Estimated by a model fitted to DFT

We ran estimated HSE on Be on In's site next to Cu on In's site in bixbyite In2O3 (space group Ia-3) (remark: shallow levels aren't counted) and found that its (+2/+1) charge transition level above the VBM is 0.12 eV. When F on S's site next to interstitial Cl in 2H-MoS2 (space group P63/mmc) is calculated with ML-HSE (remark: shallow levels aren't counted), the (0/-1) charge transition level above the VBM is 1.24 eV. When a F–Li defect pair (F_O–Li_i) in monoclinic ZrO2 (space group P21/c) is calculated with ML-predicted HSE (remark: shallow levels aren't counted), the (+2/+1) charge transition level above the VBM is 4.8 eV. When a Mg–O defect pair (Mg_Zn–O_i) in InGaZnO4 (space group P2/m) (ordered alloy phase) is calculated with surrogate HSE (remark: shallow levels aren't counted), the (+2/+1) charge transition level above the VBM is 0.18 eV. When Al on Zr's site next to W on Zr's site in HfZrO4 (space group Pc) (an ordered alloy) is calculated with surrogate HSE (remark: shallow levels aren't counted), the (-2/-4) charge transition level above the VBM is 5.13 eV. We ran surrogate HSE on an Ag–In defect pair (Ag_Si–In_Si) in c-Si (remark: shallow levels aren't counted) and found that its (0/-1) charge transition level above the VBM is 0.67 eV. When a C–Ga defect pair (C_N–Ga_Si) in Si2N2O (space group Cmc21) is calculated with ML-estimated HSE (remark: shallow levels aren't counted), the (-1/-2) charge transition level above the VBM is 3.79 eV. When a vacancy–Cu defect pair (v_O–Cu_i) in sapphire (Al2O3) is calculated with ML-predicted HSE (remark: shallow levels aren't counted), the (+2/+1) charge transition level above the VBM is 3.01 eV. When a Ni–S defect pair (Ni_Zn–S_O) in wurtzite ZnO is calculated with surrogate HSE (remark: shallow levels aren't counted), the (+1/0) charge transition level above the VBM is 0.53 eV. When a Mn–N defect pair (Mn_Ga–N_As) in zinc-blende GaAs is calculated with ML-predicted HSE (remark: shallow levels aren't counted), the (0/-1) charge transition level above the VBM is 0.35 eV. We ran ML-estimated HSE on a Ga–In defect pair (Ga_Sb–In_Ga) in cubic GaSb (remark: shallow levels aren't counted) and found that its (-1/-2) charge transition level above the VBM is 0.33 eV. When a Ga–H defect pair (Ga_C–H_i) in cubic diamond (C) is calculated with ML-estimated HSE (remark: shallow levels aren't counted), the (-1/-2) charge transition level above the VBM is 4.94 eV. We ran ML-estimated HSE on a C–Sn defect pair (C_N–Sn_Si) in beta-Si3N4 (remark: shallow levels aren't counted) and found that its (0/-1) charge transition level above the VBM is 2.06 eV. When Ti on Ga's site next to interstitial H in beta-Ga2O3 (space group C2/m) is calculated with ML-HSE (remark: shallow levels aren't counted), the (+2/+1) charge transition level above the VBM is 3.12 eV. We ran surrogate HSE on Nb replacing Si adjacent to the vanadium interstitial in quartz (SiO2) (space group P3221) (remark: shallow levels aren't counted) and found that its (-1/-2) charge transition level above the VBM is 7.6 eV. When a Be–Cl defect pair (Be_In–Cl_i) in zinc-blende InP (space group F-43m) is calculated with estimated HSE (remark: shallow levels aren't counted), the (0/-1) charge transition level above the VBM is 1.3 eV. When an As–Mn defect pair (As_Si–Mn_Si) in 4H-SiC is calculated with estimated HSE (remark: shallow levels aren't counted), the (+2/+1) charge transition level above the VBM is 0.47 eV. We ran estimated HSE on a P–H defect pair (P_O–H_i) in hexagonal La2O3 (space group P-3m1) (remark: shallow levels aren't counted) and found that its (0/-2) charge transition level above the VBM is 3.87 eV. We ran ML-estimated HSE on a vacancy of Ge next to a vacancy of Ge in rutile GeO2 (space group P42/mnm) (remark: shallow levels aren't counted) and found that its (-1/-2) charge transition level above the VBM is 1.7 eV. We ran ML-HSE on an As–vacancy defect pair (As_Y–v_O) in cubic Y2O3 (remark: shallow levels aren't counted) and found that its (-2/-3) charge transition level above the VBM is 5.03 eV. When a Ge–O defect pair (Ge_Ga–O_i) in alpha-GaN is calculated with ML-predicted HSE (remark: shallow levels aren't counted), the (+1/-1) charge transition level above the VBM is 2.19 eV. We ran ML-HSE on a B–Ta defect pair (B_Si–Ta_Si) in HfSiO4 (space group I41/amd) (remark: shallow levels aren't counted) and found that its (+1/0) charge transition level above the VBM is 0.93 eV. We ran surrogate HSE on a Sc–vacancy defect pair (Sc_B–v_B) in c-BN (remark: shallow levels aren't counted) and found that its (+1/0) charge transition level above the VBM is 0.17 eV. We ran ML-HSE on an Ag–Al defect pair (Ag_Hf–Al_Hf) in m-HfO2 (remark: shallow levels aren't counted) and found that its (-2/-3) charge transition level above the VBM is 2.26 eV.